{"compound": "Ba₄Hf₃Bi₄Mo₃O₂₉", "space_group": "Cmm2", "method": "ML-r²SCAN", "clamped-ion permittivity ε∞ computed with the r2SCAN functional": 4.6}
{"compound": "Ba₂Sr₂Mg₅Bi₂As₄", "space_group": "R3̄m", "method": "ML-r²SCAN", "clamped-ion permittivity ε∞ computed with the r2SCAN functional": 9}
{"compound": "Sr₈Mn₇SeF₃₂", "space_group": "I2₁2₁2₁", "method": "ML-HSE", "electronic contribution to the dielectric constant": 2.4}
{"compound": "SrMgCr2O8", "space_group": "I-4m2", "method": "ML-HSE", "electronic contribution to the dielectric constant": 3.4}
{"compound": "Ba₄AsNO", "space_group": "Cmcm", "method": "ML-HSE", "electronic contribution to the dielectric constant": 6.7}
{"compound": "RaPtTeO₆", "space_group": "P312", "method": "ML-r²SCAN", "clamped-ion permittivity ε∞ computed with the r2SCAN functional": 4.0}
{"compound": "RbFeBP₂O₈(OH)", "space_group": "P2₁/c", "method": "ML-r2SCAN+U and HSE06", "electronic contribution to the dielectric constant": 2.7}
{"compound": "ordered Sn₀.₅Ge₀.₅S", "space_group": "Cm", "method": "ML-HSE06, on the structure from r2SCAN+rVV10", "HSE06 electronic dielectric constant": 13}